Surrogate-model predictions

Task: estimate the estimated r2SCAN+rVV10 result for the hexagonal ZnO (10$\bar{1}$0)/hexagonal AlN (0001)B interface.
Answer: work of separation (WoS) 3.27 J/m^2

Q: What does estimated r2SCAN+rVV10 give for the cubic LaNi$_2$ (100)/cubic PrH$_2$ (110) interface?
A: The work of separation (WoS) is 1.68 J/m^2.

Task: estimate the estimated r2SCAN+rVV10 result for the orthorhombic YGe (111)/hexagonal Ru (10$\bar{1}$0) interface.
Answer: work of separation (WoS) 3.5 J/m^2

Q: What does estimated r2SCAN+rVV10 give for the cubic InAs (111)A/rhombohedral Bi$_2$Te$_3$ (0001) interface?
A: The work of separation (WoS) is 0.47 J/m^2.

Task: estimate the estimated r2SCAN+rVV10 result for Fm-3m Pd(111) on Fm-3m Co2MnSn(110).
Answer: work of separation (WoS) 4.07 J/m^2

Task: estimate the estimated r2SCAN+rVV10 result for the NaCl-type LiH (100)/orthorhombic SrBi$_2$Ta$_2$O$_9$ (100) interface.
Answer: work of separation (WoS) 0.81 J/m^2

Q: What does estimated r2SCAN+rVV10 give for the tetragonal Hf$_5$Te$_4$ (110)/cubic SrPd$_2$ (100) interface?
A: The work of separation (WoS) is 1.62 J/m^2.

Task: estimate the estimated r2SCAN+rVV10 result for the cubic YZn (100)/orthorhombic Cr$_3$C$_2$ (001) interface.
Answer: work of separation (WoS) 3.33 J/m^2

Q: What does estimated r2SCAN+rVV10 give for the cubic Ge (100)/rhombohedral SrNiF$_6$ (11$\bar{2}$0) interface?
A: The work of separation (WoS) is 2.28 J/m^2.

Task: estimate the estimated r2SCAN+rVV10 result for the cubic K2PtCl6(111)/tetragonal Ba2CaWO6(101) interface.
Answer: work of separation (WoS) 0.79 J/m^2

Q: What does estimated r2SCAN+rVV10 give for the orthorhombic Pd$_3$Te$_2$ (010)/tetragonal YSi$_2$ (103) interface?
A: The work of separation (WoS) is 2.23 J/m^2.

Q: What does estimated r2SCAN+rVV10 give for the cubic YP (100)/cubic AlP (110) interface (remark: this method failed a lab check: work of separation)?
A: The work of separation (WoS) is 0.69 J/m^2.

Q: What does estimated r2SCAN+rVV10 give for the tetragonal WSi$_2$ (110)/cubic Rb$_2$Te (111) interface (remark: this method failed a lab check: work of separation)?
A: The work of separation (WoS) is 0.59 J/m^2.

Q: What does estimated r2SCAN+rVV10 give for Al (111) on top of ZrN (001) (remark: this method has passed no lab check, and failed one on pairs that react)?
A: The interfacial cleavage energy is 1.82 J/m^2.

Task: estimate the estimated r2SCAN+rVV10 result for the cubic PbTiO$_3$ (110)/rhombohedral KPrO$_2$ (10$\bar{1}$4) interface.
Answer: work of separation (WoS) 0.91 J/m^2

Task: estimate the estimated r2SCAN+rVV10 result for the trigonal CaZn$_2$As$_2$ (0001)/orthorhombic GeS (001) interface.
Answer: work of separation (WoS) 0.4 J/m^2

Task: estimate the estimated r2SCAN+rVV10 result for the orthorhombic V$_6$Si$_5$ (010)/hexagonal WC (10$\bar{1}$0) interface.
Answer: work of separation (WoS) 4.38 J/m^2

Q: What does estimated r2SCAN+rVV10 give for Ag (001) on top of Ti-terminated CaTiO$_3$ (010) (remark: this method failed a lab check: a work of adhesion's change between two substrates)?
A: The interfacial cleavage energy is 0.86 J/m^2.

Task: estimate the estimated r2SCAN+rVV10 result for the tetragonal GeO$_2$ (110)/trigonal SnSe$_2$ (0001) interface.
Answer: work of separation (WoS) 0.25 J/m^2

Task: estimate the estimated r2SCAN+rVV10 result for the tetragonal InGaSb$_2$ (100) [zincblende (110)]/cubic CdTe (110) interface.
Answer: work of separation (WoS) 0.92 J/m^2

Task: estimate the estimated r2SCAN+rVV10 result for the orthorhombic TiSi (001)/orthorhombic BaNb$_2$O$_6$ (001) interface (remark: this method failed a lab check: work of separation).
Answer: work of separation (WoS) 1.77 J/m^2

Task: estimate the estimated r2SCAN+rVV10 result for the face-centered cubic Au (111)/α-Al (100) interface.
Answer: work of separation (WoS) 2.48 J/m^2

Task: estimate the estimated r2SCAN+rVV10 result for the hexagonal Ti (0001)/hexagonal SrPd$_5$ (11$\bar{2}$1) interface.
Answer: work of separation (WoS) 4.51 J/m^2

Task: estimate the estimated r2SCAN+rVV10 result for P21/c Co2Al9(001) on P-3m1 PtS2(0001) (remark: this method failed a lab check: work of separation).
Answer: work of separation (WoS) 1.23 J/m^2

Task: estimate the estimated r2SCAN+rVV10 result for Y (0001) on top of Ni$_2$Si (101) (remark: this method has passed no lab check, and failed one on pairs that react).
Answer: interfacial cleavage energy 3.63 J/m^2

Q: What does estimated r2SCAN+rVV10 give for the α-Ta (110)/cubic TiRu (100) interface?
A: The work of separation (WoS) is 5.24 J/m^2.

Task: estimate the estimated r2SCAN+rVV10 result for Pm-3m RuAl(111) on Fm-3m Pt(100).
Answer: work of separation (WoS) 4.95 J/m^2

Task: estimate the estimated r2SCAN+rVV10 result for P63/mcm Sc5Ge3(10-10) on P42/mnm MgH2(100) (remark: this method failed a lab check: work of separation).
Answer: work of separation (WoS) 1.6 J/m^2

Q: What does estimated r2SCAN+rVV10 give for the hexagonal MnSb (10$\bar{1}$1)/cubic NaF (100) interface (remark: this method failed a lab check: work of separation)?
A: The work of separation (WoS) is 0.37 J/m^2.

Q: What does estimated r2SCAN+rVV10 give for the cubic AgBr (110)/rhombohedral NaErS$_2$ (10$\bar{1}$4) interface?
A: The work of separation (WoS) is 0.71 J/m^2.

Q: What does estimated r2SCAN+rVV10 give for the cubic AlP (110)/orthorhombic KAs (001) interface?
A: The work of separation (WoS) is 0.4 J/m^2.

Q: What does estimated r2SCAN+rVV10 give for the hexagonal CdS (11$\bar{2}$0)/cubic YN (100) interface?
A: The work of separation (WoS) is 0.71 J/m^2.